Estimates, from a fitted model

Columns: ML-estimated volume per atom [Å³]; ML-estimated formation enthalpy per atom [eV/atom]; ML-estimated bulk modulus [GPa]; ML-estimated melting point [K]
CeScS2O: 18.84 -2.90 100 1980
NaH4AuI4O2: 23.1 -0.68 12.7 503
TbAg2S3: 21.3 -1.10 60 1295
Ti2Li2Si4O13 (C2/c, No. 15): 10.85 -3.09 112 1533
LiSr2Fe2Sb3: 25.0 -0.64 46.7 1325
Sr2CdOsO6: 13.41 -2.11 147 1724
Pd2Y (Fd-3m, No. 227): 18.22 -0.84 128 1788
Dy3InS6: 22.4 -1.93 79 1635